1. Bi5BrO16Ti6 (P-6, no. 174): ML-r2SCAN rms Fermi velocity 2.73 ×10⁵ m/s
2. intermetallic Al6Ni5Ir5Pt6 (P31m, no. 157): ML-r2SCAN rms Fermi velocity 3.64 ×10⁵ m/s
3. P3TeZr4 (P4332, no. 212): ML-r2SCAN rms Fermi velocity 4.14 ×10⁵ m/s
4. intermetallic YbRuRh2 (R-3m, no. 166): ML-r2SCAN rms Fermi velocity 2.00 ×10⁵ m/s